## SrVO₃/β-Ga₂O₃(100) interface
ML-r2SCAN with HSE06 band edges results
remark: this method failed a lab check
electron barrier: 0.92 eV

## SrZn2Sb2 in C2/m, (100) surface
ML-rev-vdW-DF2 results
surface energy: 0.49 J/m²

## (SiO₂)₀.₈₃(B₂O₃)₀.₁₃₅(P₂O₅)₀.₀₃₅ glass
ML-r2SCAN+rVV10 results
remark: a learned potential made the glass
Young's modulus: 51.7 GPa

## Pd₃Se₄ in Fd-3m, (111) face
ML-r2SCAN meta-GGA results
work function: 5.05 eV

## La10Ga3Ge3 in P-62m, (11-20) surface
ML-r2SCAN meta-GGA results
surface energy: 0.88 J/m²

## Ge₅Te₆ in C2/m, (110) face
ML-r2SCAN+rVV10 results
work function: 4.88 eV

## InHf₄S₈ in R-3m
ML-r2SCAN meta-GGA results
bulk modulus: 28.7 GPa

## Co2PdPt8 in C2/m
ML-r2SCAN meta-GGA results
resistivity at 300 K: 19.6 μΩ cm

## NbPdGa₂ in P4/mmm, pair of Nb_Pd and Pd_Nb antisite defects, charge: 0
ML-r2SCAN meta-GGA results
energy to exchange two nearby atoms: 1.34 eV

## Co4(TeO6)(TeO3)2 in P-1
ML-r2SCAN+U+rVV10 results
shear modulus: 37.9 GPa

## AgCa₃ in P-6m2, (0001) face
ML-r2SCAN meta-GGA results
surface energy: 0.48 J/m²

## Ca₂RhGe₃ in I-43d
ML-PBEsol + SOC results
resistivity at 300 K: 87 μΩ cm

## a-Al₀.₇Cu₀.₃O₁.₃₅/GaN interface
ML-r2SCAN with hybrid band edges results
remark: a learned potential made the glass; this method failed a lab check
electron barrier: 1.82 eV

## GaAsO₄ (gallium orthoarsenate) in Pbcn
ML-r2SCAN, quasi-harmonic to first order results
mean linear thermal expansion at 300 K by r2SCAN: 6.6 10⁻⁶/K

## Ca2Cd3Hg6 in Cmcm, (110) surface
ML-r2SCAN meta-GGA results
surface energy: 0.53 J/m²

## Ba3NaMn in Cmmm
ML-r2SCAN meta-GGA results
predicted band gap: 0.00 eV